Machine-learning estimates for possibly hypothetical materials:

compound; functional; remark; electron barrier [eV]
WSi₂(001) on a LiOH(001) substrate; ML-r2SCAN+rVV10 with HSE06 band edges; this method failed a lab check; 2.81
Ni₃Se₂(101̄1) on a SrTiO₃(100) substrate; ML-r2SCAN+rVV10 with HSE06 band edges; this method failed a lab check; 0.72